These calculated values have been blurred a little, so none is exact

1. AlN, S–N complex (S_{N}–N_{i}): approximate hybrid DFT (HSE06) charge-state transition level (+/0) referenced to the VBM 0.97 eV
2. zircon-type HfSiO4, N–H complex (N_{O}–H_{i}): approximate hybrid DFT (HSE06) (remark: N_O–H_i(-2) is lower with its parts further apart) charge-state transition level (0/2-) referenced to the VBM 6 eV